Provenance: each value below was estimated by a machine-learned model emulating the named method, and none was calculated or measured. Some random noise has been added.

What does ML-estimated r2SCAN give for the impurity-modified work of separation of a layer of Mg(0001) on a substrate of B-ended aluminium diboride-type ScB2(11-21) with 2/3 ML of O sandwiched between them (remark: not checked against measurements)? about 2.2 J/m².
This section concerns a single Li interstitial and the H-on-Si substitution side by side in silicon, whose binding energy (neutral pair relative to its separate neutral parts, positive if bound) in ML-estimated HSE06 is 2.13 eV.
Within the ML-estimated r2SCAN approximation, the relaxed work of adhesion for a layer of Au(111) on a substrate of BeO(11-20) (wurtzite structure) with a sheet density of 2.0e14 Cl atoms per cm² sandwiched between them (remark: not checked against measurements) takes the value 0.13 J/m².
Checked the ML-estimated HSE06 overall cluster binding energy (all species neutral, positive when more stable than the fully separated parts) for a monovacancy with two Sb and two Se substituted in its first shell in silicon and got 8.44 eV.
The value we adopt for the ML-estimated HSE06 pair binding energy (neutral charge states, negative if unbound) of silicon containing a single As atom replacing Si and one Ta atom in an interstitial position as nearest neighbours is 0.8 eV.
The ML-estimated HSE06 prediction for the pairwise binding energy of zinc-blende InP containing substitutional Se on the P site and an extra Pd atom between lattice sites as nearest neighbours (remark: all defects neutral) is 0.3 eV.
Here the neutral complex binding energy for the Cl adatom immediately neighbouring a single Fe adatom in monolayer MoS2 is given by ML-estimated HSE06 as 4.3 eV.
Note on Rh(001) bonded to ThO2(111) (fluorite structure) with 1.1e15 H atoms per square centimetre in between (remark: this method failed a lab check: a work of adhesion's change between two substrates): relaxed interfacial work of separation with ML-estimated r2SCAN+rVV10 is about 0.9 J/m2.
What does ML-estimated r2SCAN give for the dopant segregation energy of one Zn atom in an interstitial position located at the Si(111)/Pt2Ge boundary (remark: an idealized interface)? -2.0 eV.
The impurity-modified work of separation for Al(111) bonded to Hf-ended HfB2(0001) (aluminium diboride structure) with B at a dose of 3.4e14 cm^-2 in between (remark: this method has passed no lab check, and failed one on pairs that react), according to ML-estimated r2SCAN+rVV10, is 3.8 J/m2.
The ML-estimated HSE06 number for the pair binding energy (neutral charge states, negative if unbound) of Te substituting for Ge adjacent to one Pd atom in place of a host Ge atom in germanium is 2.3 eV.
Result for the Fe(110)-on-La-ended La2SiO5(010) (X1 oxyorthosilicate structure) interface carrying 4.8e14 atoms/cm² of N (remark: not checked against measurements), ML-estimated r2SCAN level, interfacial work of separation: 1.18 J/m2.
Going by ML-estimated HSE06, the binding energy (cost of moving the two defects far apart, all species neutral) for substitutional Sr on the Ce site and F at a site normally held by O side by side in CeO2 (Fm-3m) should be 3.4 eV.
What does ML-estimated r2SCAN give for the film-substrate work of separation (including relaxation, with the impurity remaining on the surface where it is more stable) of Ag(111) bonded to rhombohedral perovskite-type LaAlO3(10-14) with 9.9 H atoms per square nanometre in between (remark: not checked against measurements)? about 0.12 J/m2.
With exchange and correlation described by ML-estimated r2SCAN, the segregation energy (dopant energy at the best interface site minus that inside the semiconductor) for the Pt interstitial at the interface of amorphous La0.8Si0.2O1.6 on Si(001) (remark: an idealized interface; a learned potential made the glass) is -1.0 eV.
